Calculated results with some random noise added

compound & space group & system & functional & remark & result \\
\hline
ZnGaInO4 & P2/m, no. 10 & zinc on the gallium site adjacent to zinc on the gallium site, long-range-ordered alloy & approximate HSE06 & - & binding energy (positive if they attract) (Fermi level at the conduction band's bottom) -0.95 eV \\
baddeleyite (ZrO2) & - & germanium incorporated on the zirconium sublattice adjacent to nitrogen incorporated on the oxygen sublattice & approximate HSE06 & the host may rearrange around Ge_Zr–N_O(+7); Ge_Zr–N_O(+7) may not be converged & binding energy (positive if they attract) (Ge_Zr(+1) + N_O(+5) + h⁺ → Ge_Zr–N_O(+7)) 1.91 eV \\
monoclinic HfO2 & - & magnesium incorporated on the hafnium sublattice adjacent to an interstitial fluorine atom & approximate HSE06 & Mg_Hf–F_i can rearrange into a lower defect; F_i can rearrange into a lower defect & binding energy (positive if they attract) (Mg_Hf(-2) + F_i(-1) → Mg_Hf–F_i(-3)) -0.3 eV \\
wurtzite GaN & P63mc & Ca on Ga's site next to Zn on Ga's site & approximate HSE06 & - & binding energy (positive if they attract) (Fermi level at mid-gap) -0.6 eV \\
4H-SiC & - & phosphorus incorporated on the carbon sublattice adjacent to an interstitial oxygen atom & approximate HSE06 & - & binding energy (positive if they attract) (P_C(+1) + O_i(-2) → P_C–O_i(-1)) 0.87 eV \\
CuAu-I ordered InGaAs2 & P-4m2 & Zn on Ga's site next to a vacancy of As, an ordered alloy & approximate HSE06 & - & binding energy (positive if they attract) (Zn_Ga(-1) + v_As(+1) + 2 h⁺ → Zn_Ga–v_As(+2)) 1.07 eV \\